Surrogate-model predictions

Within estimated r2SCAN, migration of the Fe(Si)–v(Si) pair in diamond-cubic silicon (charge state +1) is found to have a migration barrier of 1.31 eV.
Within ML-HSE06, a native C interstitial complexed with Ti on the Si site in 4H-silicon carbide is found to have an association energy for Ti(Si)^0 + C(i)^0 → (Ti(Si)–C(i))^0 (> 0 is attractive) of 1.17 eV.